Estimates, from a fitted model

ML-estimated unit-cell parameter c [nm]:
Tb(MnSi2)4 (I4/mmm) = 1.043
Ni0.08K1.92PdC2 (#164) = 0.562
Ca5ZnPb3 (P63/mcm) = 1.002
Ho2VO5 (#82) = 0.749
Ga8LuMn4 (#139) = 0.541
HoGeSn (#186) = 0.839
KSn2 (#194) = 1.087
K0.85Na0.15GdSe2 (#166) = 2.523